Estimates for ideal, clean interfaces

ML-r2SCAN+rVV10 gives Fm-3m Rb2Se(110) on Fm-3m LiBr(100) a work per unit area to separate the interface into two free surfaces of 0.37 J/m^2.
ML-r2SCAN+rVV10 gives tetragonal CuInS2(103) with a cubic BaMoO3(111) overlayer (remark: this method failed a lab check: work of separation) a work per unit area to separate the interface into two free surfaces of 2.44 J/m^2.
ML-r2SCAN+rVV10 predicts that Im-3m Cr(100) on P63/mmc Pt2B(0001) has a work per unit area to separate the interface into two free surfaces of 3.82 J/m^2.
ML-r2SCAN+rVV10 gives orthorhombic Hf3AlN(001) with a tetragonal TaP(101) overlayer a work per unit area to separate the interface into two free surfaces of 4.76 J/m^2.
ML-r2SCAN+rVV10 gives cubic NaF(100) with a cubic Ta3Al2C(100) overlayer (remark: this method failed a lab check: work of separation) a work per unit area to separate the interface into two free surfaces of 0.98 J/m^2.
ML-r2SCAN+rVV10 gives cubic HfO2(110) with a cubic BaZrO3(110) overlayer a work per unit area to separate the interface into two free surfaces of 2.46 J/m^2.
ML-r2SCAN+rVV10 gives fcc Co(111) with a cubic CoAl(111) overlayer a work per unit area to separate the interface into two free surfaces of 4.11 J/m^2.
ML-r2SCAN+rVV10 gives enargite-type Cu3PSe4(110) with a tetragonal ZrH2(112) overlayer (remark: this method failed a lab check: work of separation) a work per unit area to separate the interface into two free surfaces of 1.46 J/m^2.
ML-r2SCAN+rVV10 predicts that I4/mcm Ta2Ni(211) on Fm-3m Al(110) has a work per unit area to separate the interface into two free surfaces of 4.5 J/m^2.
ML-r2SCAN+rVV10 predicts that the B-terminated ScB2(0001)–Ti(0001) interface (remark: this method has passed no lab check, and failed one on pairs that react) has a reversible work per unit area to separate the interface into two free surfaces of 7.07 J/m^2.
ML-r2SCAN+rVV10 predicts that olivine-type Ca2GeO4(100) with a monoclinic TaAs2(20-1) overlayer (remark: this method failed a lab check: work of separation) has a work per unit area to separate the interface into two free surfaces of 0.6 J/m^2.
ML-r2SCAN+rVV10 gives orthorhombic Sr2Nb2O7(010) with a tetragonal CuInSe2(110) overlayer a work per unit area to separate the interface into two free surfaces of 0.67 J/m^2.
ML-r2SCAN+rVV10 predicts that tetragonal Cu2CdGeSe4(001) with a cubic Mg2Sn(111) overlayer has a work per unit area to separate the interface into two free surfaces of 0.75 J/m^2.
ML-r2SCAN+rVV10 predicts that marcasite-type CuSe2(010) with a β-W(100) overlayer has a work per unit area to separate the interface into two free surfaces of 3.46 J/m^2.
ML-r2SCAN+rVV10 gives orthorhombic W2C(111) with a hexagonal Yb3Si5(10-11) overlayer a work per unit area to separate the interface into two free surfaces of 3.75 J/m^2.
ML-r2SCAN+rVV10 predicts that Pm-3m PbTiO3(110) on Pa-3 PtP2(100) has a work per unit area to separate the interface into two free surfaces of 1.26 J/m^2.
ML-r2SCAN+rVV10 gives hexagonal Zr(0001) with a cubic Ir(100) overlayer a work per unit area to separate the interface into two free surfaces of 6.78 J/m^2.
ML-r2SCAN+rVV10 gives MAX-phase Ti2AlN(10-10) with an orthorhombic Cu2SnTe3(010) overlayer a work per unit area to separate the interface into two free surfaces of 1.32 J/m^2.
ML-r2SCAN+rVV10 predicts that P-3m1 Tm2O2S(0001) on P63/mmc LiO(10-12) has a work per unit area to separate the interface into two free surfaces of 1.29 J/m^2.
ML-r2SCAN+rVV10 predicts that orthorhombic Sr2Ge(001) with a C49 ZrSi2(010) overlayer (remark: this method failed a lab check: work of separation) has a work per unit area to separate the interface into two free surfaces of 1.83 J/m^2.
ML-r2SCAN+rVV10 predicts that fcc Cu(110) with a cubic YbHg(100) overlayer has a work per unit area to separate the interface into two free surfaces of 2.83 J/m^2.
ML-r2SCAN+rVV10 predicts that orthorhombic Ru2Si(001) with a tetragonal Co2B(101) overlayer has a work per unit area to separate the interface into two free surfaces of 4.14 J/m^2.
ML-r2SCAN+rVV10 gives monoclinic Ta2Te3(20-1) with a B2 TbMg(100) overlayer a work per unit area to separate the interface into two free surfaces of 1.88 J/m^2.
ML-r2SCAN+rVV10 predicts that Fd-3m YNi2(100) on P-1 CaGe2O5(10-1) (remark: this method failed a lab check: work of separation) has a work per unit area to separate the interface into two free surfaces of 2.88 J/m^2.
ML-r2SCAN+rVV10 gives TiSi2(021) [Cmcm] with a cubic Fe(111) overlayer a work per unit area to separate the interface into two free surfaces of 4.41 J/m^2.
ML-r2SCAN+rVV10 gives cubic Xe(100) with a cubic LuMg(111) overlayer (remark: this method failed a lab check: work of separation) a work per unit area to separate the interface into two free surfaces of 0.19 J/m^2.
ML-r2SCAN+rVV10 gives cubic LaPd3(100) with an α-MoB(001) overlayer a work per unit area to separate the interface into two free surfaces of 3.5 J/m^2.
ML-r2SCAN+rVV10 predicts that stannite Ag2ZnSnS4(103) with a hexagonal WC(11-20) overlayer (remark: this method failed a lab check: work of separation) has a work per unit area to separate the interface into two free surfaces of 2.93 J/m^2.
ML-r2SCAN+rVV10 gives Ruddlesden-Popper Ca3Ti2O7(100) with a tetragonal Pd4Se(001) overlayer (remark: this method failed a lab check: work of separation) a work per unit area to separate the interface into two free surfaces of 1.68 J/m^2.
ML-r2SCAN+rVV10 predicts that P63/mmc Tm(0001) on P21/c Co2Al9(011) has a work per unit area to separate the interface into two free surfaces of 3.2 J/m^2.
ML-r2SCAN+rVV10 gives cubic BaSnO3(110) with a cubic CsF(100) overlayer a work per unit area to separate the interface into two free surfaces of 0.45 J/m^2.
ML-r2SCAN+rVV10 gives orthorhombic ThS2(100) with a cubic PdCu3(110) overlayer (remark: this method failed a lab check: work of separation) a work per unit area to separate the interface into two free surfaces of 1.63 J/m^2.